Estimates, from a fitted model

# room-temperature ML-estimated Debye temperature for Co3SbSn
value = '278 kelvins'
# room-temperature ML-estimated Debye temperature for Ta(SeI)2
value = '136 kelvins'